{"compound": "Pt8In2P", "space_group": "P4/mmm", "method": "ML-DFT (r2SCAN)", "plasma frequency [eV]": 3.4}
{"compound": "Ti₁₂Re₅C₁₅", "space_group": "P6̄2m", "method": "ML-DFT (r2SCAN)", "plasma frequency [eV]": 2.4}
{"compound": "Ra₂ZnPtO₆", "space_group": "P2₁/c", "method": "ML-DFT (r2SCAN)", "plasma frequency [eV]": 1.0}
{"compound": "Ta₃Si₂", "space_group": "P4/mbm", "method": "ML-r2SCAN, from the Fermi surface", "mean plasma frequency [eV]": 4.2}
{"compound": "Ba2LaY5In16Sn4", "space_group": "P4/mmm", "method": "ML-DFT (r2SCAN)", "plasma frequency [eV]": 4.1}
{"compound": "CaMg₃", "space_group": "Fm3̄m", "method": "ML-DFT (r2SCAN)", "plasma frequency [eV]": 5.6}
{"compound": "Zn₂Cu₉NiSe₁₂", "space_group": "I4/mmm", "method": "ML-DFT (r2SCAN)", "plasma frequency [eV]": 2.7}
{"compound": "ScMgRh₄Al₂", "space_group": "P4/mmm", "method": "ML-DFT (r2SCAN)", "plasma frequency [eV]": 4.3}
{"compound": "Zr₅MnAu₆", "space_group": "Imma", "method": "ML-DFT (r2SCAN)", "plasma frequency [eV]": 3.6}
{"compound": "CaRh₃SnSi", "space_group": "P6̄m2", "method": "ML-DFT (r2SCAN)", "plasma frequency [eV]": 5.0}
{"compound": "Hf2RhAl3", "space_group": "R-3m", "method": "ML-DFT (r2SCAN)", "plasma frequency [eV]": 4.0}
{"compound": "ScZr₂Au", "space_group": "P4mm", "method": "ML-DFT (r2SCAN)", "plasma frequency [eV]": 3.5}